# Estimates from a network trained on simulations for known or invented materials

Compound, Symmetry, Case, Method, Remark, Result
magnesium metavanadate, C2/m, "Mg_V center, in the growth that favours it most", ML-r2SCAN with HSE06 band edges, further charges may be stable, defect formation enthalpy with the Fermi energy at midgap 4.76 eV
SrNb₈O₁₄, Pbam, Hᵢ center, "an ML model of the study of a defect (r2SCAN, against HSE06's band edges)", further charges may be stable, ΔHf of the defect at EF = E_VBM + Eg/2 in its most favorable growth limit -0.04 eV
AgNbP₂O₆(P₂O₇), P2₁2₁2₁, Naᵢ center, "an ML model of the study of a defect (r2SCAN, against HSE06's band edges, with one trapped carrier's self-interaction removed)", further charges may be stable, ΔHf of the defect at EF = E_VBM + Eg/2 in its most favorable growth limit 0.35 eV
FeHg2GaS4, I-4, "S vacancy, in the growth that favours it most", ML-r2SCAN with HSE06 band edges, further charges may be stable, defect formation enthalpy with the Fermi energy at midgap 1.28 eV
Cs₃(O₂)₂, P1̄, "V_O center, in the growth that favours it most", ML-r2SCAN+rVV10 with HSE06 band edges, further charges may be stable, defect formation enthalpy with the Fermi energy at midgap 0.46 eV
moly disulfide, R3m, "vanadium replacing Mo, in the growth that favours it most", ML-r2SCAN+rVV10 with HSE06 band edges, further charges may be stable, defect formation enthalpy with the Fermi energy at midgap -0.36 eV
BaAl₂Ti₂O₈, Pbam, "Oᵢ center, in the growth that favours it most", ML-r2SCAN with HSE06 band edges, further charges may be stable, defect formation enthalpy with the Fermi energy at midgap 2.21 eV
LaIn3Se6, P21/m, "Sn on In's site, in the growth that favours it most", ML-r2SCAN+rVV10 with HSE06 band edges, further charges may be stable, defect formation enthalpy with the Fermi energy at midgap -0.02 eV
Ag2CdSiTeSe3, Cm, "K on Cd's site, in the growth that favours it most", ML-r2SCAN+rVV10 with HSE06 band edges, further charges may be stable, defect formation enthalpy with the Fermi energy at midgap 0.84 eV
SrCa(CO3)2, Pmc21, "Ho on Sr's site, in the growth that favours it most", ML-r2SCAN with HSE06 band edges, further charges may be stable, defect formation enthalpy with the Fermi energy at midgap 0.68 eV
BeZnGe₂As₄, I4̄, "V_Ge center, in the growth that favours it most", ML-r2SCAN with HSE06 band edges, further charges may be stable, defect formation enthalpy with the Fermi energy at midgap 1.68 eV
Ga2O3, C2/m, "H on O's site, in the growth that favours it most", ML-r2SCAN with HSE06 band edges, further charges may be stable, defect formation enthalpy with the Fermi energy at midgap -0.02 eV